Estimates for ideal, clean interfaces

At the ML-r2SCAN+rVV10 level, Na(110) on V-ended V3Si(001) (A15 structure) (remark: this method has passed no lab check, and failed one on pairs that react) shows a reversible work per unit area to separate the interface into two free surfaces of 1.13 J/m². According to ML-r2SCAN+rVV10, a film of cubic YbHg(100) on tetragonal BaSrTi2O6(110) [perovskite (100)] (remark: this method failed a lab check: work of separation) has a work per unit area to separate the interface into two free surfaces of 2.68 J/m². At the ML-r2SCAN+rVV10 level, P63/mmc Na3As(0001) on R-3c InF3(0001) shows a work per unit area to separate the interface into two free surfaces of 1.45 J/m². At the ML-r2SCAN+rVV10 level, a film of tetragonal Ti5Se4(100) on InSe(0001) [P63/mmc] (remark: this method failed a lab check: work of separation) shows a work per unit area to separate the interface into two free surfaces of 0.29 J/m². According to ML-r2SCAN+rVV10, a film of tetragonal Ti2N(111) on double perovskite Ca3WO6(001) (remark: this method failed a lab check: work of separation) has a work per unit area to separate the interface into two free surfaces of 2.04 J/m². According to ML-r2SCAN+rVV10, a film of cubic GaAs(100) on rhombohedral NaYS2(10-14) has a work per unit area to separate the interface into two free surfaces of 0.78 J/m². At the ML-r2SCAN+rVV10 level, a film of tetragonal MnIr(110) on tetragonal LaOBr(001) (remark: this method failed a lab check: work of separation) shows a work per unit area to separate the interface into two free surfaces of 0.52 J/m². At the ML-r2SCAN+rVV10 level, a film of cubic SrTiO3(100) on TiO2(101) [P42/mnm] shows a work per unit area to separate the interface into two free surfaces of 1.63 J/m². At the ML-r2SCAN+rVV10 level, a film of cubic V3Sn(100) on cubic ZrO2(110) (remark: this method failed a lab check: work of separation) shows a work per unit area to separate the interface into two free surfaces of 2.09 J/m². According to ML-r2SCAN+rVV10, a film of hexagonal Y5Ge3(10-10) on cubic BN(110) (remark: this method failed a lab check: work of separation) has a work per unit area to separate the interface into two free surfaces of 1.83 J/m². According to ML-r2SCAN+rVV10, P63/mmc K3P(10-10) on P2/c NiWO4(120) has a work per unit area to separate the interface into two free surfaces of 1.1 J/m². At the ML-r2SCAN+rVV10 level, a film of cubic CaO(100) on orthorhombic CaTiO3(010) shows a work per unit area to separate the interface into two free surfaces of 1.09 J/m². According to ML-r2SCAN+rVV10, a film of orthorhombic CuSe2(010) on brownmillerite Ca2Al2O5(010) (remark: this method failed a lab check: work of separation) has a work per unit area to separate the interface into two free surfaces of 0.84 J/m². At the ML-r2SCAN+rVV10 level, a film of cubic Ba3SnO(111) on tetragonal Bi2O2Te(101) (remark: this method failed a lab check: work of separation) shows a work per unit area to separate the interface into two free surfaces of 1.71 J/m². According to ML-r2SCAN+rVV10, a film of cubic SrMg(110) on hexagonal YSi2(11-20) has a work per unit area to separate the interface into two free surfaces of 1.42 J/m². At the ML-r2SCAN+rVV10 level, P63/mmc Dy(10-10) on P213 PtAl(100) shows a work per unit area to separate the interface into two free surfaces of 3.09 J/m². According to ML-r2SCAN+rVV10, a film of tetragonal Ba2PbO4(110) on cubic LiI(110) has a work per unit area to separate the interface into two free surfaces of 0.77 J/m². At the ML-r2SCAN+rVV10 level, a film of tetragonal Mn2Au(001) on tetragonal CdAs2(110) (remark: this method failed a lab check: work of separation) shows a work per unit area to separate the interface into two free surfaces of 2.23 J/m². At the ML-r2SCAN+rVV10 level, a film of cubic ZrRu(110) on C15 PrPt2(110) shows a work per unit area to separate the interface into two free surfaces of 3.58 J/m². According to ML-r2SCAN+rVV10, Fm-3m Ag(110) on Pbcm PbO(100) (remark: this method failed a lab check: work of separation) has a work per unit area to separate the interface into two free surfaces of 0.7 J/m². According to ML-r2SCAN+rVV10, a film of cubic YH2(111) on A15 Nb3Te(111) has a work per unit area to separate the interface into two free surfaces of 2.1 J/m². According to ML-r2SCAN+rVV10, Cmcm NiB(110) on R-3m RbErS2(0001) (remark: this method failed a lab check: work of separation) has a work per unit area to separate the interface into two free surfaces of 0.44 J/m². At the ML-r2SCAN+rVV10 level, a film of orthorhombic FeAl3Si2(001) on monoclinic Co2Al9(001) shows a work per unit area to separate the interface into two free surfaces of 3.24 J/m². According to ML-r2SCAN+rVV10, a film of β-Ta2N(11-2-1) on orthorhombic HfSi2(001) has a work per unit area to separate the interface into two free surfaces of 4.06 J/m².